A fitted model's guesses for materials that may not exist:

ML-HSE run on orthorhombic Bi2VO5 (bismuth vanadium oxide) (Ama2), (010)-oriented surface, from the bulk band edges finished: valence band maximum below the vacuum level = 5.50 eV
ML-r2SCAN+rVV10 run on tetragonal KAgO(110) with a cubic Ge(111) overlayer (remark: this method failed a lab check) finished: work of interfacial separation = 0.89 J m-2
ML-r2SCAN+rVV10 run on TiN(001) on LaOBr(001) (matlockite structure) (remark: this method failed a lab check) finished: work of separation (WoS) = 0.32 J m-2
ML-r²SCAN run on solid solution of cadmium in aluminum at a temperature of 650 K finished: Gibbs free energy of grain boundary segregation = -0.37 eV
ML-r2SCAN+rVV10 with HSE06 band edges run on Cmcm CaSO4(100) on Fm-3m Ar(111) finished: valence-band offset (CaSO4 minus Ar) = 2.33 eV
ML-r²SCAN run on monoclinic GdBS3 (C2/c) finished: estimated VBM–CBM gap = 2.19 eV
ML-r²SCAN run on MgRhIr2B (P4/mmm) finished: ΔHf = -0.37 eV/atom
ML-optB86b-vdW run on HfPt2Be8 (R3m) finished: estimated VBM–CBM gap = 0.00 eV
ML-r²SCAN run on non-crystalline Sn0.43In0.33Si0.17Al0.07O1.8 (remark: a learned potential made the glass) finished: static dielectric constant = 12.8
ML-RPBE run on spinel magnesium ferrite, (100)-oriented surface finished: ΔE_Cl (RPBE) = -0.22 eV
ML-r2SCAN+rVV10 run on FeS2 (C2/m) finished: effective hole mass = 1.22 m_0
ML-r2SCAN+rVV10 with HSE06 band edges run on tetragonal Mo3B2(110) on an orthorhombic BiF3(100) substrate (remark: this method failed a lab check) finished: electron injection barrier = 1.86 eV
ML-r²SCAN run on tetragonal Nb-Pd-Ag compound NbPd2Ag (P4/mmm) finished: plasma energy ħω_p = 6.07 eV
ML-HSE06 with spin–orbit coupling run on InAlP (In content 37.5%)/HgMgS (Hg content 56.25%) interface grown on Zn0.6875Cd0.3125Se(110) (remark: this method failed a lab check) finished: conduction-band offset (Hg0.5625Mg0.4375S minus In0.375Al0.625P) = -0.84 eV
ML-r²SCAN run on amorphous B47H28C17N8 at 1.783 g/cm³ (remark: a learned potential made the glass) finished: static dielectric constant = 7.20
ML-r2SCAN+rVV10 run on non-crystalline Sc0.46Si0.37Sr0.17O1.6 (remark: a learned potential made the glass) finished: density = 3.41 g/cm³
ML-HSE06 with spin–orbit coupling run on ZnCdSe (Zn content 56.25%)/HgMgSe (Hg content 31.25%) interface grown on GaSb(110) (remark: this method failed a lab check) finished: conduction-band offset (Hg0.3125Mg0.6875Se minus Zn0.5625Cd0.4375Se) = 0.13 eV
ML-r2SCAN+rVV10 run on P42/mnm MgF2(100) on Fm-3m Li2Te(111) (remark: this method failed a lab check) finished: work of interfacial separation = 0.37 J m-2
ML-r²SCAN run on rhombohedral Pd-Cu-Au compound Pd2CuAu (R-3m) finished: plasma energy ħω_p = 6.14 eV
ML-r2SCAN+U run on monoclinic MgFeO2 (magnesium iron oxide) (P2_1/c) finished: ΔHf = -2.22 eV/atom
ML-r²SCAN run on Os (Pm-3n), dilute Mn solute finished: heat of solution ΔH_sol from the pure element = 0.11 eV
ML-r2SCAN+rVV10 with HSE06 band edges run on cubic SrTl(111) on a monoclinic ZrS3(001) substrate (remark: this method failed a lab check) finished: electron injection barrier = 0.19 eV
ML-r²SCAN run on hexagonal BaNiGe (barium nickel germanide) (P-6m2), (10-12)-oriented surface finished: workfunction = 2.85 eV
ML-r2SCAN with HSE06's shift run on non-crystalline Ge0.69Sn0.31Ox (remark: a learned potential made the glass; this method failed a lab check) finished: estimated Tauc gap = 3.47 eV